Predictions of a model fitted to DFT for real and hypothetical materials (not first-principles results).

We ran ML-r2SCAN+U on Sc<sub>2</sub>MgMnO<sub>6</sub> [P2<sub>1</sub>/c, no. 14] and found that its distance to the next valence band of its spin is 0.006 eV.

We ran ML-r2SCAN+U on Fe<sub>3</sub>B<sub>4</sub>As<sub>8</sub>O<sub>21</sub> [Cmcm, no. 63] and found that its distance to the next valence band of its spin is 0.004 eV.

We ran ML-r2SCAN+U on monoclinic MoUBa<sub>2</sub>O<sub>6</sub> [P2<sub>1</sub>/c, monoclinic] and found that its distance to the next valence band of its spin is 0.003 eV.

When KNaNdMnAg<sub>4</sub>O<sub>12</sub> [P-1, no. 2] is calculated with ML-r2SCAN+U, the distance to the next valence band of its spin is 0.062 eV.

When Na2MoF8 [C2/m] is calculated with ML-r²SCAN, the distance to the next valence band of its spin is 0.085 eV.

We ran ML-r²SCAN on NaSr<sub>5</sub>IrWO<sub>11</sub> [P-4, no. 81] and found that its distance to the next valence band of its spin is 0.077 eV.

When Ba<sub>2</sub>Np<sub>3</sub>Te<sub>8</sub> [C2/m, no. 12] is calculated with ML-r2SCAN+rVV10, the distance to the next valence band of its spin is 0.034 eV.

When CuMnSc<sub>2</sub>O<sub>5</sub> [P-6m2, no. 187] is calculated with ML-r2SCAN+U, the distance to the next valence band of its spin is 0.011 eV.